Neural-network predictions for known or invented materials

Ba4HfS6 in #167 / ML-r2SCAN+rVV10 shifted to the HSE06 gap / efficiency of an ideal solar cell 0.5 μm thick by direct absorption: 2.9 %
Na3LiSi2P3N in #72 / ML-r2SCAN+rVV10 shifted to the HSE06 gap / efficiency of an ideal solar cell 0.5 μm thick by direct absorption: 5.7 %
(NF3)(CF4) in #160 / ML-r2SCAN+rVV10 shifted to the HSE06 gap / efficiency of an ideal solar cell 0.5 μm thick by direct absorption: 0.1 %
ordered SrTe0.5S0.5 in #166 / ML-r2SCAN+rVV10 shifted to the HSE06 gap / efficiency of an ideal solar cell 0.5 μm thick by direct absorption: 2.6 %
Nb2FeRuSb2 in #6 / ML-r2SCAN shifted to the HSE06 gap / efficiency of an ideal solar cell 0.5 μm thick by direct absorption: 13.2 %
Ba2SO in #164 / ML-r2SCAN shifted to the HSE06 gap / efficiency of an ideal solar cell 0.5 μm thick by direct absorption: 1.1 %
C9H9NNaO7PMo in #2 / ML-r2SCAN+rVV10 shifted to the HSE06 gap / efficiency of an ideal solar cell 0.5 μm thick by direct absorption: 2.5 %
BaAlIO6 in #163 / ML-r2SCAN shifted to the HSE06 gap / efficiency of an ideal solar cell 0.5 μm thick by direct absorption: 0.0 %
Na2SnBr6 in #146 / ML-r2SCAN+rVV10 shifted to the HSE06 gap / efficiency of an ideal solar cell 0.5 μm thick by direct absorption: 3.9 %
Cs6K3Lu2ScCl18 in P-1 / ML-r2SCAN+rVV10 shifted to the HSE06 gap / efficiency of an ideal solar cell 0.5 μm thick by direct absorption: 0.0 %
Ba4PdO6 in R-3c / ML-r2SCAN shifted to the HSE06 gap / efficiency of an ideal solar cell 0.5 μm thick by direct absorption: 2.5 %
W13H24OS2 in P21 / ML-r2SCAN+rVV10 shifted to the HSE06 gap / efficiency of an ideal solar cell 0.5 μm thick by direct absorption: 17.2 %
C9H12N2O3S in #2 / ML-r2SCAN+rVV10 shifted to the HSE06 gap / efficiency of an ideal solar cell 0.5 μm thick by direct absorption: 0.2 %
PtS in P42/m / ML-r2SCAN shifted to the HSE06 gap / efficiency of an ideal solar cell 0.5 μm thick by direct absorption: 24.4 %
Ca2IBrF2 in P4mm / ML-r2SCAN+rVV10 shifted to the HSE06 gap / efficiency of an ideal solar cell 0.5 μm thick by direct absorption: 0.0 %
Rb2PbTl2Te6 in #12 / ML-r2SCAN+rVV10 shifted to the HSE06 gap / efficiency of an ideal solar cell 0.5 μm thick by direct absorption: 14.5 %